{"formula": "orthorhombic titanium monosilicide (110)/perovskite gadolinium scandate (001) interface", "xc": "ML-r²SCAN+rVV10 with HSE06 band edges", "remark": "this method failed a lab check; 4f levels left out", "φBn [eV]": 2.73}
{"formula": "cubic erbium antimonide (100)/cubic lead sulfide (110) interface", "xc": "ML-r²SCAN+rVV10 with HSE06 band edges", "remark": "this method failed a lab check; 4f levels left out", "φBn [eV]": -0.30}
{"formula": "orthorhombic Ta5B6(010)/rhombohedral sodium bifluoride (01-12) interface", "xc": "ML-r²SCAN+rVV10 with HSE06 band edges", "remark": "this method failed a lab check", "φBn [eV]": 2.41}
{"formula": "tetragonal Ba2Nb5O9(001)/rhombohedral copper indium oxide (11-20) interface", "xc": "ML-r²SCAN+rVV10 with HSE06 band edges", "remark": "this method failed a lab check", "φBn [eV]": 0.11}
{"formula": "fcc rhodium(100)/monoclinic tantalum pentoxide (100) interface, fit 2", "xc": "ML-r²SCAN+rVV10 with HSE06 band edges", "remark": "this method failed a lab check", "φBn [eV]": 1.16}
{"formula": "cubic dititanium carbide (100)/cubic aluminum arsenide (100) interface, fit 2", "xc": "ML-r²SCAN+rVV10 with HSE06 band edges", "remark": "this method failed a lab check", "φBn [eV]": 0.84}
{"formula": "cubic titanium carbide (100)/silica(100) [I-42d] interface", "xc": "ML-r²SCAN+rVV10 with HSE06 band edges", "remark": "this method failed a lab check", "φBn [eV]": 3.79}
{"formula": "cubic Nb3Pt(110)/monoclinic xenon tetrafluoride (100) interface", "xc": "ML-r²SCAN+rVV10 with HSE06 band edges", "remark": "this method failed a lab check", "φBn [eV]": 1.49}
{"formula": "cubic CoGa(110)/tetragonal barium orthostannate (001) interface", "xc": "ML-r²SCAN+rVV10 with HSE06 band edges", "remark": "this method failed a lab check", "φBn [eV]": 1.87}
{"formula": "Pm-3m HoHg(100) on P4/nmm LaSF(001)", "xc": "ML-r²SCAN+rVV10 with HSE06 band edges", "remark": "this method failed a lab check; 4f levels left out", "φBn [eV]": -0.42}
{"formula": "Fm-3m ZrN(100) on Pm-3m SrZrO3(110), fit 3", "xc": "ML-r²SCAN+rVV10 with HSE06 band edges", "remark": "this method failed a lab check", "φBn [eV]": 0.40}
{"formula": "hexagonal Ru7B3(11-20)/silicon carbide (110) [F-43m] interface", "xc": "ML-r²SCAN+rVV10 with HSE06 band edges", "remark": "this method failed a lab check", "φBn [eV]": 0.67}
{"formula": "P-421c Pd4S(100) on I41/amd ZrSiO4(100)", "xc": "ML-r²SCAN+rVV10 with HSE06 band edges", "remark": "this method failed a lab check", "φBn [eV]": 2.44}
{"formula": "cubic hafnium carbide (100)/hexagonal thallium indium disulfide (10-12) interface", "xc": "ML-r²SCAN+rVV10 with HSE06 band edges", "remark": "this method failed a lab check", "φBn [eV]": 0.05}
{"formula": "α-Ga(111)/rhombohedral barium hexafluorotitanate (11-20) interface", "xc": "ML-r²SCAN+rVV10 with HSE06 band edges", "remark": "this method failed a lab check", "φBn [eV]": 0.52}
{"formula": "cubic actinium dihydride (110)/rock-salt lithium fluoride (100) interface", "xc": "ML-r²SCAN+rVV10 with HSE06 band edges", "remark": "this method failed a lab check", "φBn [eV]": 3.97}
{"formula": "hexagonal magnesium(0001)/trirutile magnesium bismuthate (110) interface", "xc": "ML-r²SCAN+rVV10 with HSE06 band edges", "remark": "this method failed a lab check", "φBn [eV]": -0.98}
{"formula": "Cmcm ZrSi2(010) on P4/nmm Ba2OTe(001)", "xc": "ML-r²SCAN+rVV10 with HSE06 band edges", "remark": "this method failed a lab check", "φBn [eV]": 0.29}
{"formula": "fcc gold(110)/tetragonal barium tritelluride (001) interface", "xc": "ML-r²SCAN+rVV10 with HSE06 band edges", "remark": "this method failed a lab check", "φBn [eV]": 0.29}
{"formula": "tetragonal tetrapalladium sulfide (110)/tetragonal Si3Ge(210) [diamond structure (310)] interface", "xc": "ML-r²SCAN+rVV10 with HSE06 band edges", "remark": "this method failed a lab check", "φBn [eV]": 0.50}
{"formula": "cubic niobium-germanium(100)/monoclinic lutetium tantalate (11-1) interface", "xc": "ML-r²SCAN+rVV10 with HSE06 band edges", "remark": "this method failed a lab check", "φBn [eV]": 1.24}
{"formula": "Pm-3m LaB6(111) on R-3m Bi2GeTe4(0001)", "xc": "ML-r²SCAN+rVV10 with HSE06 band edges", "remark": "this method failed a lab check", "φBn [eV]": -0.61}
{"formula": "bcc sodium(111)/orthorhombic calcium scandate (001) interface", "xc": "ML-r²SCAN+rVV10 with HSE06 band edges", "remark": "this method failed a lab check", "φBn [eV]": 0.82}
{"formula": "tetragonal pentatungsten trisilicide (101)/xenotime terbium phosphate (110) interface", "xc": "ML-r²SCAN+rVV10 with HSE06 band edges", "remark": "this method failed a lab check; 4f levels left out", "φBn [eV]": 3.00}
{"formula": "hexagonal niobium nitride (10-11)/orthorhombic silicon diselenide (010) interface", "xc": "ML-r²SCAN+rVV10 with HSE06 band edges", "remark": "this method failed a lab check", "φBn [eV]": 1.07}
{"formula": "I4/mcm Cr5B3(001) on Immm Sr2PdO3(001)", "xc": "ML-r²SCAN+rVV10 with HSE06 band edges", "remark": "this method failed a lab check", "φBn [eV]": 0.50}
{"formula": "hexagonal strontium(0001)/orthorhombic ruthenium diantimonide (110) interface", "xc": "ML-r²SCAN+rVV10 with HSE06 band edges", "remark": "this method failed a lab check", "φBn [eV]": 0.02}
{"formula": "tetragonal trinickel phosphide (110)/monoclinic alumina(100) interface", "xc": "ML-r²SCAN+rVV10 with HSE06 band edges", "remark": "this method failed a lab check", "φBn [eV]": 2.67}
{"formula": "orthorhombic scandium digermanide (010)/trigonal silica(10-10) interface", "xc": "ML-r²SCAN+rVV10 with HSE06 band edges", "remark": "this method failed a lab check", "φBn [eV]": 3.01}
{"formula": "hexagonal vanadium diboride (10-12)/orthorhombic antimony selenide (100) interface", "xc": "ML-r²SCAN+rVV10 with HSE06 band edges", "remark": "this method failed a lab check", "φBn [eV]": 0.53}
{"formula": "AlB2-type yttrium disilicide (10-10)/cubic barium telluride (100) interface", "xc": "ML-r²SCAN+rVV10 with HSE06 band edges", "remark": "this method failed a lab check", "φBn [eV]": 0.95}
{"formula": "Fm-3m CoSi2(111) on I-42d ZnSnAs2(110)", "xc": "ML-r²SCAN+rVV10 with HSE06 band edges", "remark": "this method failed a lab check", "φBn [eV]": 0.04}